Values estimated by a neural network for real and hypothetical materials (not calculations).

formula	symmetry	case	method	remark	result
MgSiP₂	I4̄2d, No. 122	Mg hopping between interstitial positions, ion charge: 2, path: the easiest	ML-r2SCAN on a learned potential's paths	-	migration barrier 0.31 eV
Al0.5625Ga0.4375As/GaAs0.6875Sb0.3125 on GaAs(001)	-	-	ML-HSE06 + spin-orbit coupling	this method failed a lab check	electron barrier from the first layer into the second -0.25 eV
Fe₁₀Ni₂Pd₄N₃	I4/mmm, No. 139	-	ML-r²SCAN	-	bulk modulus 192 GPa
Ti₂PGa₄	P4/mmm, No. 123	(111) face	ML-r²SCAN	-	surface energy 1.17 J/m²
YC₂/Ge(001) contact	-	-	ML-r²SCAN	-	interface energy -0.02 J/m²
monolayer BiOCl on Tl(10-10)	-	-	ML-r2SCAN+rVV10 with HSE06 band edges	this method failed a lab check	electron barrier -0.38 eV
La2O3	Ia-3	-	ML-r²SCAN	-	mean linear thermal expansion at 300 K 7.5 ppm/K
K₂AmGe₃Pd₃ClO₁₅	R3̄, No. 148	-	ML-r²SCAN	-	mean electron mass 11.2 electron masses
SiScAlON glass (19.7 at.% Si, 10 at.% Sc, 8.9 at.% Al, 48.5 at.% O and 12.9 at.% N)	-	-	ML-r²SCAN	a learned potential made the glass	formation energy -2.72 eV/atom
Ra3SnO4	Pmn21	-	ML-r²SCAN	-	static permittivity 18.6
C9H18N2O3S	P21	(100) surface, from the bulk band edges	ML-r²SCAN	-	ionization potential 5.33 eV
PMn₂O₄	I4₁/amd, No. 141	one manganese and one phosphorus atom with their lattice sites swapped, charge: 0	ML-r2SCAN+U	-	energy to exchange two nearby atoms 3.82 eV
InGaAs (56.25% In)/AlAs heterojunction, pseudomorphic on In₀.₄₃₇₅Ga₀.₅₆₂₅As(001)	-	-	ML-HSE06 + spin-orbit coupling	this method failed a lab check	electron barrier from the first layer into the second 0.61 eV
crystalline Pd₃Mo on a-HfO₂, with 2 O/nm² at the interface	-	-	ML-r²SCAN	a learned potential made the glass; this method failed a lab check	effective work function 4.83 eV
crystalline ReTi on a-HfO₂	-	-	ML-r²SCAN	a learned potential made the glass	unrelaxed work of separation 3.91 J/m²
Sc₃Au on a-HfSiO₄, with 7 O/nm² at the interface	-	-	ML-r²SCAN	a learned potential made the glass; this method failed a lab check	effective work function 3.69 eV
In₀.₁₈₇₅Al₀.₃₁₂₅Ga₀.₅P/Al₀.₁₂₅Ga₀.₈₇₅As₀.₅P₀.₅ heterojunction, pseudomorphic on GaAs(001)	-	-	ML-HSE06 + spin-orbit coupling	this method failed a lab check	electron barrier from the first layer into the second 0.17 eV
Os₃Ru on a-Al₂O₃, with 2 O/nm² at the interface	-	-	ML-r²SCAN	a learned potential made the glass	unrelaxed work of separation 1.60 J/m²
NaLi2As	Pmmn	-	ML-r²SCAN	-	mean electron mass 0.215 electron masses
β-Al₁.₅In₀.₂₅Ga₀.₂₅O₃/β-AlGaO₃ heterojunction, pseudomorphic on β-Ga₂O₃(2̄01)	-	-	an ML model of a dielectric-dependent hybrid + spin-orbit coupling	this method failed a lab check	electron barrier from the first layer into the second -0.20 eV
Mg₈Ta₁₅Sn₄Pd₅	Pbam, No. 55	-	ML-r²SCAN	-	predicted band gap 0.00 eV
AgCl(100)/La₂GeI₂(0001) stack	-	-	ML-r2SCAN+rVV10 with HSE06 band edges	-	valence offset (film less substrate) -0.59 eV
Lu7Mn2CuPd12	C2/m	(31-2) surface	ML-r²SCAN	-	work function 3.84 eV
In(101) on B-ended ReB2(0001) (rhenium diboride structure)	-	-	ML-r2SCAN+rVV10	this method failed a lab check	work of separation 1.14 J/m²